ML estimates for known or invented materials (not simulated directly).

ML-r²SCAN+rVV10 predicts that K2Rb2In6Ge6Te19 (space group Pnma, #62) has a hole mass of 1.4 m_e.

ML-r²SCAN+rVV10 predicts that Cs2LiCl3 (space group Fdd2) has a hole mass of 7 m_e.